Output of a DFT surrogate for real and hypothetical materials (not first-principles results)

We ran ML-r²SCAN+rVV10 on orthorhombic ClSSc (No. 62) and found that its effective hole mass is 0.87 m_e.
When tetragonal FeMo4Na5O16 (No. 88) is calculated with ML-r2SCAN, the effective hole mass is 24.1 m_e.
When tetragonal CuNa2SbSe4 (No. 121) is calculated with ML-r²SCAN+rVV10, the effective hole mass is 1.25 m_e.
We ran ML-r2SCAN on monoclinic LaO6Sm3 (No. 8) and found that its effective hole mass is 3.6 m_e.
When orthorhombic CaSn3MoH16C16O11 (No. 36) is calculated with ML-r²SCAN+rVV10, the effective hole mass is 6.1 m_e.
We ran ML-HSE06 with spin-orbit coupling where it matters, averaged at 300 K, over all directions on trigonal AgAl8Li7S8Se8 (No. 156) and found that its average effective mass of holes with the HSE06 hybrid functional is 1.10 m_e.
When orthorhombic Ni3Rb2S4 (No. 70) is calculated with ML-r2SCAN, the effective hole mass is 3.2 m_e.
We ran ML-r²SCAN+rVV10 on monoclinic Ag2HgSSiTe3 (No. 8) and found that its effective hole mass is 0.55 m_e.
When triclinic AgBe2MoO6 (No. 1) is calculated with ML-r2SCAN, the effective hole mass is 4.5 m_e.
We ran ML-r²SCAN+U on monoclinic CuF9Ni2 (No. 5) and found that its effective hole mass is 6.2 m_e.
We ran ML-r2SCAN on Li7Ho8CuO16 (P4122) and found that its effective hole mass is 15.2 m_e.
When orthorhombic Al2LuO6Sc (No. 26) is calculated with ML-r2SCAN, the effective hole mass is 3.22 m_e.
We ran ML-r²SCAN+U+rVV10 on triclinic Cl3KZr (No. 1) and found that its effective hole mass is 2.37 m_e.
We ran ML-r²SCAN+rVV10 on C14H14N2O2Mo (P212121) and found that its effective hole mass is 10.9 m_e.
When orthorhombic AgF12LiSb2 (No. 46) is calculated with ML-r2SCAN, the effective hole mass is 24.4 m_e.
We ran ML-r²SCAN+rVV10 on monoclinic Sb4Se7Zn (No. 11) and found that its effective hole mass is 0.70 m_e.